{"compound": "Al28Ga7Ge8Pd4Ru28", "space_group": "P-3m1", "method": "ML-r²SCAN", "average volume per atom [A^3/atom]": 13.8}
{"compound": "Pd10SnGd12La12S", "space_group": "Pmma", "method": "ML-r²SCAN", "average volume per atom [A^3/atom]": 28.2}
{"compound": "Ba6Si3AsSe9S4", "space_group": "Cmcm", "method": "ML-r2SCAN+rVV10", "average volume per atom [A^3/atom]": 28.5}
{"compound": "Ag2Fe7Ca3", "space_group": "R-3m", "method": "ML-r²SCAN", "average volume per atom [A^3/atom]": 17.5}